Machine-learning estimates, not calculations

## hexagonal LiPd(10-10)/rhombohedral PdCoO2(01-12) junction
estimated r²SCAN+rVV10 results
separation work: 2.4 J m⁻²